Within ML-r²SCAN, Sm<sub>3</sub>OsO<sub>7</sub> (Cmcm) is found to have a bulk modulus B of 154 GPa.